These calculated values have been blurred a little, so none is exact.

Entry for crystalline Ti3ZrN4 on amorphous HfSiO4 with 4.5 O/nm² between them (remark: a learned potential made the glass): approximate r2SCAN unrelaxed work of separation = 2.99 J/m^2.
Applied to the 2D heterostructure GeS/PdS2, approximate r2SCAN+rVV10 with HSE06 band edges gives the conduction band offset of GeS with respect to PdS2 as 1.09 eV.
Note on the Ti–C complex (Ti_Hf–C_O) in monoclinic HfO2: metastable (3+/2+) level's depth below the conduction band minimum with approximate HSE06 is about 3.37 eV.
The (0/-) level relative to the valence band maximum for the Zn–N complex (Zn_Si–N_Si) in Si, according to approximate HSE06, is about 0.22 eV.
Within approximate r2SCAN, the (0/-) level relative to the valence band maximum for the F–vacancy complex (F_i–V_Ge) in Ge comes to 0.51 eV.
When the C–Al complex (C_N–Al_Si) in beta-Si3N4 (P6_3/m, No. 176) is treated with approximate r2SCAN, the pairing energy for (Al_Si–C_N) (q = 0) formed from Al_Si (q = -1) + C_N (q = +1) (energy cost of separating the pair) is 0.38 eV.
With exchange and correlation described by approximate HSE06, the migration barrier for 3D diffusion for interstitial Cl diffusion in CdTe (singly negative) is about 0.57 eV.
When Rh2Sb on a Ge(001) substrate (remark: this method failed its lab check) is treated with approximate r2SCAN with HSE06 band edges, the electron barrier height is about 0.51 eV.
Question: For the Ru(Os) alloy at 400 K, what is the minimum segregation energy in approximate r2SCAN? Answer: -0.4 eV.
Checked the approximate HSE06 (VASP, unrelaxed) segregation energy E_seg from the bulk for B for Ge in the film (site 3, with 4 Ti and 3 Si as neighbours) at a contact of amorphous Ti0.50(Si,Ge)0.50 on Si0.5Ge0.5, wide sample 3 and got about -1.2 eV.
This section concerns the S–C complex (S_Ge–C_Ge) in Ge, whose pairing energy for (C_Ge–S_Ge) (q = +1) formed from C_Ge (q = 0) + S_Ge (q = +1) (energy cost of separating the pair) in approximate r2SCAN is 0.7 eV.
The approximate r2SCAN+rVV10 W_sep for a Zn2SnO4(001) [Imma] [spinel (100)]/SrN6(001) [Fddd] junction is 0.79 J/m^2.
With the approximate HSE06 functional, the (0/-) level relative to the valence band maximum for the Nb–N complex (Nb_Mo–N_S) in 2H-MoS2 (P6_3/mmc, No. 194) works out to 0.2 eV.
For the H–N complex (H_i–N_O) in monoclinic ZrO2, the (2+/0) level relative to the valence band maximum expected from approximate PBE0 is about 2.14 eV.
Question: For Si on Ge's site next to a vacancy of O in α-quartz GeO2 (P3121) (remark: Si_Ge–v_O(+2) may not be converged), what is the (2+/0) level's depth below the conduction band minimum in approximate HSE06? Answer: about 3.08 eV.
For Sb in place of As at the interface of In0.5Al0.5As on In0.5Ga0.5As(001) (0.72×10¹⁴ per cm²), the approximate r2SCAN segregation energy from bulk In0.5Al0.5As is about -0.13 eV.
For the Au(Sn) alloy at 500 K, approximate r2SCAN gives the segregation free energy at grain boundaries (ΔF_seg) as about -0.44 eV.
In this work, the conduction band offset of Al0.375Ga0.625As0.6875Sb0.3125 with respect to AlAs for the AlAs/Al0.375Ga0.625As0.6875Sb0.3125 heterojunction on In0.5625Al0.4375P(001) at the approximate HSE06+SOC level is about 0.4 eV.
